Estimated by a model fitted to DFT

At the ML-estimated HSE06 level, a Co interstitial defect adjacent to an Y atom occupying a Hf lattice site in m-HfO2 shows a complex binding energy for Fermi level at the host's own trapped hole's level (positive = bound) of 0.44 eV.

At the estimated HSE06 level, a Sn atom occupying a Si lattice site adjacent to a Sn atom occupying a Si lattice site in β-Si3N4 shows a complex binding energy for (Sn_Si–Sn_Si)[2−] from Sn_Si[2−] + Sn_Si[0] (positive = bound) of 0.15 eV.

According to ML-estimated HSE06, a F interstitial defect adjacent to a Be atom occupying a C lattice site in 4H-SiC has a complex binding energy for (Be_C–F_i)[0] from Be_C[−] + F_i[+] (positive = bound) of 3.02 eV.

According to estimated HSE06, N on O's site next to Sb on Zr's site in monoclinic ZrO2 [P21/c] (remark: shallow levels aren't counted) has a (2−/0) charge transition level above the VBM of 4.02 eV.

At the ML-estimated HSE06 level, a Mg atom occupying a Mo lattice site adjacent to an Al atom occupying a Mo lattice site in 2H-MoS2 [P63/mmc] shows a complex binding energy for (Al_Mo–Mg_Mo)[2−] from Al_Mo[−] + Mg_Mo[−] (positive = bound) of 0.58 eV.

At the surrogate HSE06 level, Be on Al's site next to interstitial C in alpha-Al2O3 [R-3c] shows a complex binding energy for (Be_Al–C_i)[3−] from Be_Al[−] + C_i[2−] (positive = bound) of -0.38 eV.

According to ML-estimated HSE06, a N interstitial defect adjacent to a Fe interstitial defect in Si has a complex binding energy for neutral defects (positive = bound) of 1.46 eV.

At the estimated HSE06 level, diffusion of the P_O-V_O complex in zircon-type HfSiO4 [I41/amd] (q=+3) shows a migration barrier of 2.51 eV.